Surrogate-model predictions

estimated HSE06 gives Sn on Mo's site next to interstitial C in bulk 2H-MoS2 (remark: shallow levels aren't counted) a 0/-1 transition level relative to the CBM (downward) of 0.24 eV.
ML-predicted HSE06 predicts that a complex of the P-on-Si substitution and an extra Mn atom between lattice sites at nearest-neighbour separation in diamond cubic Si (remark: shallow levels aren't counted) has an energy of the +1/0 transition below the conduction band bottom of 0.27 eV.
ML-estimated HSE06 gives Mn substituting for Ga adjacent to Be substituting for Ga in monoclinic Ga2O3 (remark: shallow levels aren't counted) an energy of the 0/-1 transition below the conduction band bottom of 2.04 eV.
ML-estimated HSE06 predicts that one Fe atom in place of a host Ga atom adjacent to the Ba_Ga substitutional defect in wurtzite GaN (remark: shallow levels aren't counted) has a +1/0 level below the conduction band minimum of 2.67 eV.
estimated HSE06 gives barium at a zirconium site paired with carbon in place of one zirconium atom in monoclinic ZrO2 [P21/c] (remark: shallow levels aren't counted) a +1/0 transition level relative to the CBM (downward) of 4.54 eV.
estimated HSE06 gives substitutional copper on the hafnium sublattice next to magnesium replacing a hafnium atom in HfO2 [Pca21] (remark: shallow levels aren't counted) a ε(-4/-5) measured down from the conduction band edge of 2.76 eV.
ML-HSE06 predicts that the C_Si-Nb_Si complex in beta-Si3N4 (remark: shallow levels aren't counted) has a transition level below conduction band (-4/-5) of 0.02 eV.
estimated HSE06 predicts that interstitial H immediately neighbouring a single Cl interstitial in wurtzite AlN (remark: shallow levels aren't counted) has a +2/0 level below the conduction band minimum of 3.28 eV.
ML-estimated HSE06 gives the Hf_Al-Zn_La complex in rhombohedral LaAlO3 (remark: shallow levels aren't counted) a transition level below conduction band (0/-2) of 0.43 eV.
surrogate HSE06 gives the S-on-C substitution in the first coordination shell of an interstitial Ni atom in 4H-SiC [P63mc] (remark: shallow levels aren't counted) a charge transition level (0/-1) below the conduction band minimum of 0.05 eV.
estimated HSE06 gives Sn occupying one Ga site paired with As substituting for O at nearest-neighbour distance in InGaZnO4 [P2/m] (an ordered alloy) (remark: shallow levels aren't counted) a +3/+2 transition level relative to the CBM (downward) of 2.24 eV.
ML-estimated HSE06 gives the Mg_Ga substitutional defect adjacent to substitutional Ca on the Ga site in zinc-blende GaP (remark: shallow levels aren't counted) a -1/-2 transition level relative to the CBM (downward) of 1.85 eV.
ML-estimated HSE06 predicts that one Si atom in place of a host La atom paired with substitutional Ca on the La site at nearest-neighbour distance in hexagonal La2O3 [P-3m1] (remark: shallow levels aren't counted) has an energy of the +1/0 transition below the conduction band bottom of 4.55 eV.
surrogate HSE06 predicts that B at a site normally held by Al immediately neighbouring the Co interstitial in α-Al2O3 [R-3c] (remark: shallow levels aren't counted) has a distance of the 0/-1 level below the conduction band of 1.69 eV.